Properties predicted by machine learning for real and hypothetical materials

Within ML-r2SCAN shifted to the HSE06 gap + SOC, Rb4UO5 (I4/m, No. 87) is found to have an Abbe number (νd) of 30. SnNiF4 (Pmn2_1, No. 31) was studied in ML-r2SCAN+U shifted to the HSE06 gap, where its Abbe number (νd) equals 30. Within ML-r2SCAN shifted to the HSE06 gap, RbBaRhF6 (P2, No. 3) is found to have an Abbe number (νd) of 58. Within ML-r2SCAN shifted to the HSE06 gap, LuBi3O6 (R-3, No. 148) is found to have an Abbe number (νd) of 17. Ni3V4(PTe4)6 (P-1, No. 2) was studied in ML-r2SCAN+U shifted to the HSE06 gap, where its Abbe number (νd) equals 7. Within ML-r2SCAN+rVV10 shifted to the HSE06 gap, C20H20Br4O8 (P-1, No. 2) is found to have an Abbe number (νd) of 20. K2CdPt2O6 (C2/m, No. 12) was studied in ML-r2SCAN shifted to the HSE06 gap, where its Abbe number (νd) equals 17. Within ML-r2SCAN+rVV10 shifted to the HSE06 gap, CsCaMg3Tl3Cl14 (Pca2_1, No. 29) is found to have an Abbe number (νd) of 18. CaGa2Cl8 (C2/m) was studied in ML-r2SCAN shifted to the HSE06 gap + SOC, where its Abbe number (νd) equals 41. Within ML-r2SCAN+U shifted to the HSE06 gap, Ra3TeP2O9 (Pc) is found to have an Abbe number (νd) of 39. Sn5Ga3F19 (I4cm, No. 108) was studied in ML-r2SCAN shifted to the HSE06 gap + SOC, where its Abbe number (νd) equals 30. Na4MnCl6 (I4cm, No. 108) was studied in ML-r2SCAN+U+rVV10 shifted to the HSE06 gap, where its Abbe number (νd) equals 44. NaRb2MnO4 (C222, No. 21) was studied in ML-r2SCAN+U shifted to the HSE06 gap, where its Abbe number (νd) equals 21. Within ML-r2SCAN shifted to the HSE06 gap, K3TiF8 (Cmcm, No. 63) is found to have an Abbe number (νd) of 33. Within ML-r2SCAN+rVV10 shifted to the HSE06 gap, Ag2ThF6 (P-62m, No. 189) is found to have an Abbe number (νd) of 64. Within ML-r2SCAN shifted to the HSE06 gap, Na2MgHgF6 (Fm-3m) is found to have an Abbe number (νd) of 58. Tl2U3O8(ClO3)4 (P-1, No. 2) was studied in ML-r2SCAN shifted to the HSE06 gap + SOC, where its Abbe number (νd) equals 23. Within ML-r2SCAN shifted to the HSE06 gap, Cr2MoO4(CO3) (P21) is found to have an Abbe number (νd) of 12. Sm2Pt(MoO4)2(TeO3)2 (P-1, No. 2) was studied in ML-r2SCAN shifted to the HSE06 gap, where its Abbe number (νd) equals 22. Within ML-r2SCAN shifted to the HSE06 gap, K3GdZr3O8(OH)2 (Pnma) is found to have an Abbe number (νd) of 44. Within ML-r2SCAN shifted to the HSE06 gap, Cs3MgZrF9 (P2_1/c, No. 14) is found to have an Abbe number (νd) of 89. C11H12F2N2OS2 (P-1) was studied in ML-r2SCAN+rVV10 shifted to the HSE06 gap, where its Abbe number (νd) equals 18. Ca5GdNbAl2O12 (C2/m, No. 12) was studied in ML-r2SCAN shifted to the HSE06 gap, where its Abbe number (νd) equals 36. Within ML-r2SCAN+U shifted to the HSE06 gap, rubidium tetrafluorozincate (I4/mmm, No. 139) is found to have an Abbe number (νd) of 91. Yb(NpO3)3 (P2_1/c, No. 14) was studied in ML-r2SCAN shifted to the HSE06 gap, where its Abbe number (νd) equals 14. cobalt ultraphosphate (P2_1/c, No. 14) was studied in ML-r2SCAN+U shifted to the HSE06 gap, where its Abbe number (νd) equals 78. Within ML-r2SCAN+U shifted to the HSE06 gap, Cu2CoF9 (C2/m, No. 12) is found to have an Abbe number (νd) of 7. Within ML-r2SCAN+rVV10 shifted to the HSE06 gap, Te16H21ClO (P2_1, No. 4) is found to have an Abbe number (νd) of 5.2. Within ML-r2SCAN+rVV10 shifted to the HSE06 gap, C7H12O10BaS (P-1, No. 2) is found to have an Abbe number (νd) of 24. AgAlSeS (I2_12_12_1, No. 24) was studied in ML-r2SCAN+rVV10 shifted to the HSE06 gap, where its Abbe number (νd) equals 14. Within ML-r2SCAN shifted to the HSE06 gap, Nd3Ga5O12 (P2_1/c, No. 14) is found to have an Abbe number (νd) of 45. Within ML-r2SCAN shifted to the HSE06 gap, MgGaAlO4 (Imma, No. 74) is found to have an Abbe number (νd) of 61.